# Neural-network predictions for materials that may not exist

Calculations on a K-for-Ba substitution in cubic BaF2 (Fm-3m) (growth conditions giving the lowest defect formation energy) with ML-r²SCAN with HSE06 band edges (remark: further charges may be stable) yield an E_form (EF at midgap) of -1.50 eV.

Calculations on the Fm-3m strontium chloride (111)/R-3 manganese titanate (0001) interface with ML-r²SCAN+rVV10 (remark: this method failed a lab check) yield an ideal work of separation of 0.54 J m⁻².

With ML-DFT (r2SCAN), we obtain for the (001) surface of Pd (I4/mmm) a work function Φ of 5.02 eV.

With ML-r²SCAN+rVV10, we obtain for Au(001) on ScPO4(100) (zircon structure) (remark: this method failed a lab check) an ideal work of separation of 0.55 J m⁻².